Machine-learning estimates, not calculations

bixbyite diindium trioxide (space group Ia-3), arsenic-hafnium pair (AsO–HfIn) / surrogate hybrid DFT (HSE06) (remark: shallow levels aren't counted) / (+2/0) CTL below the CBM 0.97 eV
low quartz (silicon(IV) oxide), aluminum-iodine pair (AlSi–IO) / ML-estimated hybrid DFT (HSE06) (remark: shallow levels aren't counted) / (0/−1) CTL below the CBM 0.55 eV
4H-carborundum, fluorine-carbon pair (F_C–C_i) / surrogate hybrid DFT (HSE06) (remark: shallow levels aren't counted) / (0/−1) CTL below the CBM 0.51 eV
zinc-blende gallium monoarsenide (space group F-43m), fluorine-lanthanum pair (FAs–LaGa) / ML-hybrid DFT (HSE06) (remark: shallow levels aren't counted) / (+2/0) CTL below the CBM 0.74 eV